# Approximate values from a learned model for known or invented materials

ML-r²SCAN predicts that the interface between In and H-terminated diamond (110) has an interfacial energy of -0.62 J/m².

ML-r²SCAN predicts that Cd3Ge on amorphous SiO2 (remark: a learned potential made the glass) has a work of separation with slabs frozen at the interface geometry of 0.13 J/m².